ML estimates for real and hypothetical materials:

GeSiSb2As2 [Pnma], at 300 K; ML-r2SCAN meta-GGA; phonon frequency below which 50% of the heat is carried 39.8 cm^-1
RbAuSe [P-1], at 300 K; ML-r2SCAN+rVV10; phonon frequency below which 50% of the heat is carried 23.4 cm^-1